Learned estimates of DFT results for real and hypothetical materials:

melt-quenched amorphous Al0.58Pb0.21Zr0.14Si0.07O1.186N0.209 by ML-r2SCAN+rVV10 (remark: a learned potential made the glass) → Young's modulus (Y) 101 GPa
GaPtCaBa (space group Amm2) by ML-r²SCAN → estimated bandgap energy 0.00 eV
Re in Pd at 400 K by ML-r²SCAN → free energy change per solute atom on segregation from the bulk to grain boundaries -0.19 eV
1L-HfS2 on a PdTe2 electrode by ML-r2SCAN+rVV10 → ideal work of separation (unrelaxed) 0.24 J/m²
FrGaSiO4 (space group Pna21), B on Si's site, in the growth that favours it most by ML-r2SCAN with HSE06 band edges (remark: further charges may be stable) → defect formation energy at mid-gap 1.09 eV
Mn5La8Ge (space group I-4) by ML-r²SCAN → estimated bandgap energy 0.00 eV
Pt2Sn3Ga3 (101) (space group Pm) by ML-r²SCAN → work function Φ 4.35 eV
C13H9ClOS (space group P21) by ML-r2SCAN+rVV10 → formation energy per atom -0.05 eV/atom
a-Fe62Zr14Si24 by ML-r²SCAN (remark: a learned potential made the glass) → ΔEf -0.18 eV/atom
CdMgTe (56.25% Cd)/MgTe heterostructure, strained to CdTe (001) by ML-HSE06 + spin-orbit coupling (remark: this method failed a lab check) → band offset CBM(MgTe) − CBM(Cd0.5625Mg0.4375Te) 0.61 eV
Sn5Ti3Zr2O15 (space group Pmm2) by ML-r²SCAN → effective mass of holes 0.94 m0
BaP2 (space group C2/c), Ba_i diffusion, ion charge: 2, path: the easiest by ML-HSE06 on a learned potential's paths → migration energy ΔEm 0.52 eV
N7H10O4S2 (space group Cc) by ML-r2SCAN+rVV10 → electron effective mass m* 12.3 m0
Fe2PtPdO6 (110) (space group I-42d) by ML-r2SCAN+rVV10 → ionization potential (IP) 5.91 eV
Cs4FrReO6 (space group C2/m) by ML-HSE → estimated bandgap energy 3.38 eV
CoP2 (space group P21/c), (010) surface, from the bulk band edges by ML-r²SCAN → ionization potential (IP) 5.65 eV